The numbers that follow are not calculations or measurements: all are machine-learned estimates of what the specified method would give. Some random noise has been added.

Surrogate HSE06 puts the attachment energy (one extra neutral interstitial joining a neutral cluster, positive if bound) for the vacancy-dopant cluster In2V in diamond cubic silicon after capturing the Co_i defect at about 2.14 eV.
Turning to a vacant site bordered by one Te and three Mg in substitutional positions in α-Ge, the surrogate HSE06 total complex binding energy (summed formation energies of the neutral constituents minus that of the neutral cluster) amounts to about 5.2 eV.
Evaluating the binding energy (positive if they attract) (between neutral defects) for the S–W complex (S_Si–W_Ge) in zincblende Si0.5Ge0.5 (compositionally ordered alloy) with surrogate HSE06 gives about 1.5 eV.
The surrogate HSE06 prediction for the total association energy (energy released when the vacancy and all dopants come together, all species neutral) of the vacancy-centred BiMg3V cluster in diamond cubic elemental silicon is 6.54 eV.
In surrogate HSE06, the trapping energy (energy released when the neutral cluster binds one more neutral interstitial) associated with a vacant site bordered by four N in substitutional positions in diamond-cubic Ge (Fd-3m) with an interstitial Na atom attached is 3.2 eV.
We consider a nearest-neighbor Be_{Si}–Fe_{Si} pair in silicon-I, for which the surrogate HSE06 binding energy Eb (neutral pair from neutral constituents, positive means attraction) is 0.6 eV.
Surrogate HSE06 puts the binding energy of the complex for neutral pair from neutral constituents (energy cost of separating the pair) for the gold-manganese pair ($\mathrm{Au_{i}}$–$\mathrm{Mn_{i}}$) in germanium (Ge) at 1.1 eV.
For reference, the surrogate HSE06 total cluster binding energy for a monovacancy with one Zn and two Bi substituted in its first shell in α-germanium (remark: all defects neutral) is 4.7 eV.
For an iron–ruthenium defect pair (Fe(Ge)–Ru(Ge)) in diamond-cubic Ge, we find the surrogate HSE06 association energy (neutral defects, energy released on pairing) to be 1.0 eV.
Here the sequential binding energy (energy with which the preformed neutral cluster holds one further neutral interstitial) for the defect in diamond cubic Si (Fd-3m) made by adding the H interstitial to the MgV cluster is given by surrogate HSE06 as about 2.5 eV.
The predicted complex binding energy for neutral pair from neutral constituents (energy released on pairing) for a defect pair of a S interstitial and a Co interstitial in diamond-cubic germanium, using surrogate HSE06, is 1.36 eV.
